Surrogate-model predictions

SiC in P63mc, Mo migration by the vacancy mechanism, 4H, on Si's site, paired with a vacancy of Si, charge +1
functional: estimated r²SCAN
migration barrier: 5.19 eV

YF3 in Pnma, Ta migration by the interstitial mechanism, orthorhombic, charge +3
functional: ML-r²SCAN
migration barrier: 1.91 eV

zinc blende indium monophosphide in F$\bar{4}$3m, No. 216, Au$_{i}$ migration, +1 charge state
functional: estimated r²SCAN
migration barrier: 0.59 eV

rutile tin(IV) oxide in P4$_{2}$/mnm, No. 136, I$_{i}$ migration, +3 charge state
functional: ML-predicted HSE
migration barrier: 1.28 eV

corundum aluminum(III) oxide in R$\bar{3}$c, No. 167, I$_{i}$ migration, +3 charge state
functional: ML-predicted r²SCAN
migration barrier: 2.91 eV

monoclinic hafnium(IV) oxide in P2$_{1}$/c, No. 14, As$_{i}$ migration, +5 charge state
functional: ML-estimated r²SCAN
migration barrier: 2.86 eV

ZrO2 in P42/nmc, Sn migration by the interstitial mechanism, tetragonal, charge +2
functional: surrogate r²SCAN
migration barrier: 1.79 eV

bixbyite diindium trioxide in Ia$\bar{3}$, No. 206, Ba$_{i}$ migration, +2 charge state
functional: surrogate r²SCAN
migration barrier: 1.99 eV